Estimated by a model fitted to DFT

ML-HSE06 predicts that Re on Mo's site next to interstitial Be in 2H-MoS2 [P63/mmc] has a binding energy of the +3 complex of -0.98 eV.
ML-predicted HSE06 gives an extra Cr atom between lattice sites directly beside a single H interstitial in β-Si3N4 a fixed-charge binding energy (q = +3) of -1.14 eV.
estimated HSE06 predicts that the O interstitial as a nearest neighbour of an extra Na atom between lattice sites in monoclinic HfO2 has a complex binding energy for total charge -1 of 0.95 eV.
surrogate HSE06 predicts that the 1NN complex of substitutional Sn on the Al site with the Mg-on-La substitution in rhombohedral LaAlO3 has an association energy for Mg_La(0) + Sn_Al(+1) → Mg_La–Sn_Al(+1) of 0.22 eV.
ML-predicted HSE06 gives the B_Zr-C_O complex in monoclinic ZrO2 a binding energy (positive if they attract) (Fermi level at the host's own trapped hole's level) of 2.16 eV.
ML-HSE06 gives interstitial Li paired with a single Ba atom replacing In at nearest-neighbour distance in InGaZnO4 [P2/m] (an ordered alloy) a binding energy for E_F pinned at the valence band's top of -0.21 eV.
surrogate HSE06 gives the nearest-neighbour pair of the Sc-on-Ga substitution and Ni at an interstitial site in monoclinic Ga2O3 a binding energy of the pair in charge state +1 of 0.06 eV.
estimated HSE06 gives tantalum replacing a boron atom beside phosphorus replacing a nitrogen atom in h-BN [P63/mmc] a pair binding energy for a Fermi level at mid-gap of 1 eV.
ML-estimated HSE06 gives substitutional K on the C site and one Cl atom in an interstitial position side by side in 3C-SiC a charge-conserving binding energy for K_C(+2) + Cl_i(+1) → K_C–Cl_i(+3) of 0.49 eV.
ML-HSE06 gives a N_i interstitial beside Be at a Si site in α-quartz SiO2 a defect-pair binding energy for Be_Si(0) + N_i(+1) → Be_Si–N_i(+1) of 3.91 eV.
surrogate HSE06 predicts that Mn substituting for Ge directly beside Y at a site normally held by Ge in quartz-type GeO2 has a binding energy for E_F pinned at the host's own trapped hole's level of -0.2 eV.
estimated HSE06 gives Nb replacing a Si atom paired with Sr in place of one Si atom in orthorhombic Si2N2O a fixed-charge binding energy (q = +2) of 0.31 eV.